# Properties predicted by machine learning for real and hypothetical materials

## HoZn$_2$Ge$_2$(101) surface (I4/mmm)
ML-DFT (r2SCAN) results
work function φ: 3.6 eV

## FeVW$_6$Se$_{16}$(100) surface (Amm2)
ML-DFT (r2SCAN) results
work function φ: 5.3 eV

## LaTh$_3$C$_4$(221) surface (Pm$\bar{3}$m)
ML-r2SCAN+rVV10 results
work function φ: 2.5 eV

## YLaW4 (C2/m), (40-1) surface
ML-DFT (r2SCAN) results
work function φ: 3.1 eV

## FeBIrGe(110) surface (F$\bar{4}$3m)
ML-DFT (r2SCAN) results
work function φ: 4.8 eV

## Sc$_8$HfN$_6$(10$\bar{1}$4) surface (R$\bar{3}$)
ML-DFT (r2SCAN) results
work function φ: 2.7 eV

## Ba$_2$AuSi(11$\bar{2}$0) surface (R3m)
ML-r2SCAN+rVV10 results
work function φ: 2.6 eV

## WRu$_2$Ir$_{10}$(010) surface (Cmcm)
ML-DFT (r2SCAN) results
work function φ: 5.2 eV

## Ca$_3$YZr$_2$As$_6$(31$\bar{2}$) surface (C2/m)
ML-DFT (PBEsol) results
work function φ: 4.3 eV

## Ni$_2$Cu$_3$Al(11$\bar{2}$2) surface (P6$_3$/mmc)
ML-DFT (r2SCAN) results
work function φ: 4.6 eV

## CdTi$_3$N$_2$(11$\bar{2}$0) surface (P6$_3$/mmc)
ML-DFT (r2SCAN) results
work function φ: 3.4 eV

## Hf$_6$Co$_3$Sb$_3$P$_4$(210) surface (F$\bar{4}$3m)
ML-r2SCAN+rVV10 results
work function φ: 4.1 eV

## Ti$_3$Be$_2$Si$_3$(001) surface (Cmcm)
ML-DFT (r2SCAN) results
work function φ: 4.4 eV

## CrMnZn (Imm2), (017) surface
ML-DFT (r2SCAN) results
work function φ: 4.2 eV

## LaGaAl (P63/mmc), (0001) surface
ML-DFT (r2SCAN) results
work function φ: 2.2 eV

## Cd$_2$Si$_5$Te$_8$(01$\bar{1}$8) surface (R$\bar{3}$m)
ML-DFT (r2SCAN) results
work function φ: 4.7 eV